Estimates, from a fitted model

compound | ML-estimated lattice parameter a [Å]
Mg3InIr [P213] is 7.85
Y2Ge5 (yttrium germanide) [P4/mbm, no. 127] is 6.62
Co-Zr-Lu-Ba compound Co2Zr0.6489Lu0.0721Ba0.159 [P-31m, no. 162] is 7.45
Co-Al-In compound CoAl0.6In0.4 [Pm-3m, no. 221] is 3.181
SnCo6Ge6 (tin cobalt germanide) [P6/mmm, no. 191] is 5.084
TlSr2 [P63/mmc] is 7.96
YbI2.25Br0.75 [R-3] is 7.35
Nb2As0.11P0.89C [P63/mmc, no. 194] is 3.277